At the ML-r²SCAN level, triclinic Au4LaCaLi8 (space group P1) shows a vl of 2.98 km s⁻¹. At the ML-r²SCAN level, hexagonal Al5InCa3La2 (space group P-6m2) shows a (ρλ)_max (worst transport axis) of 42.6 ×10⁻¹⁶ Ω m². At the ML-r²SCAN level, tetragonal GaSb4AsAuF19 (space group I-4) shows an electron effective mass along c of 2.48 m_e. According to ML-HSE06, Sr4Sc3Mn3Se11 (space group Pm-3m) has an estimated direct gap Eg,dir with spin-orbit coupling included of 1.60 eV. According to ML-r²SCAN, the (130) orthorhombic AgRbCsF4 surface (space group Cmcm) has an isotropic part of the surface stress tensor (positive for tension) of 0.31 N/m. At the ML-r²SCAN level, tetragonal PtW4Ta5 (space group P4/mmm) shows a Debye sound velocity vD of 2.37 km s⁻¹. According to ML-r2SCAN + SOC, Li2Sr3As2O7Cl4 (space group C2/m) has a CB spin-splitting coefficient α of 0.0000 eV Å. At the ML-r²SCAN level, orthorhombic S2Ag2Au3 (space group Cmcm) shows a total DOS at the Fermi energy calculated with SOC of 0.212 per eV per atom.